Machine-learning estimates for real and hypothetical materials (not simulated directly):

Calculations on Y$_8$Sc$_{12}$Cu$_4$Pt$_{15}$ [P4/mmm] with ML-r²SCAN yield a least unscreened plasma energy over polarisations of 2.2 eV.